ML-r²SCAN+rVV10 with HSE06 band edges predicts that interstitial Se in MgCd4Se5 (R3m) (remark: further charges may be stable) has a transition level above valence band (+1/0) of 0.33 eV.
ML-HSE06 predicts that a Nb-for-Hf substitution in zinc gallium hafnium sulfide ZnGa2HfS6 (C2/m) (remark: further charges may be stable) has a transition level above valence band (+1/0) of 1.11 eV.
ML-r²SCAN with HSE06 band edges predicts that a Nb-for-Zr substitution in Zr3O3N2 (Cm) (remark: further charges may be stable) has a transition level above valence band (+1/0) of 3.12 eV.
ML-r²SCAN with HSE06 band edges gives a N-for-O substitution in potassium thallium molybdenum oxide KTlMo2O8 (P-3m1) (remark: further charges may be stable) a transition level above valence band (+1/0) of 1.65 eV.
ML-HSE06 predicts that Zr on Zn's site in HgZnGeS4 (I-4) (remark: further charges may be stable) has a transition level above valence band (+1/0) of 2.11 eV.
ML-r²SCAN+rVV10 with HSE06 band edges gives W on Sb's site in Cs3Sb (Fm-3m) (remark: further charges may be stable) a transition level above valence band (+1/0) of 0.69 eV.
ML-r²SCAN with HSE06 band edges gives Si on H's site in C4H2BrIN2 (Pnma) (remark: further charges may be stable) a transition level above valence band (+1/0) of 1.44 eV.
ML-r²SCAN with HSE06 band edges predicts that Co on Sn's site in SnCa2 (P42/mnm) (remark: further charges may be stable) has a transition level above valence band (+1/0) of 0.14 eV.
ML-r²SCAN with HSE06 band edges gives O vacancy in GaTiSbO6 (P21212) (remark: further charges may be stable) a transition level above valence band (+1/0) of 2.86 eV.
ML-r²SCAN+rVV10 with HSE06 band edges predicts that a Sb-for-Ge substitution in BaGeSiS4 (P21/m) (remark: further charges may be stable) has a transition level above valence band (+1/0) of 2.13 eV.
ML-r²SCAN with HSE06 band edges gives an Ac-for-Ca substitution in calcium indium phosphide Ca3In2P4 (C2/c) (remark: further charges may be stable) a transition level above valence band (+1/0) of 1.68 eV.
ML-HSE06 gives a vanadium-for-Cd substitution in silver cadmium aluminum sulfide AgCd2AlS4 (I-42m) (remark: further charges may be stable) a transition level above valence band (+1/0) of 1.50 eV.